film of triclinic HfZrO4 (001) [baddeleyite (001)] on BaSnO3 (100), lattice match 2 by ML-r²SCAN+rVV10 (remark: this method failed a lab check) => work of separation 2.0 J/m²
film of TaGe2 (10-10) on TlBiS2 (0001) by ML-r²SCAN+rVV10 (remark: this method failed a lab check) => work of separation 1.1 J/m²
film of KCuO2 (010) on ZrC (100) by ML-r²SCAN+rVV10 (remark: this method failed a lab check) => work of separation 0.3 J/m²
Pm-3m LaB6(111) on Pnnm RuP2(010) by ML-r²SCAN+rVV10 (remark: this method failed a lab check) => work of separation 1.5 J/m²
film of LaGa2 (0001) on BaMg2Sb2 (0001) by ML-r²SCAN+rVV10 (remark: this method failed a lab check) => work of separation 1.5 J/m²
Amm2 BaTiO3(100) on P-3m1 Ho2O2Se(0001) by ML-r²SCAN+rVV10 (remark: this method failed a lab check) => work of separation 1.5 J/m²
film of SrAu2O4 (100) on BaSnO3 (100) by ML-r²SCAN+rVV10 (remark: this method failed a lab check) => work of separation 1.7 J/m²
film of InGaO3 (0001) on CdTe (111)B, lattice match 3 by ML-r²SCAN+rVV10 (remark: this method failed a lab check) => work of separation 0.7 J/m²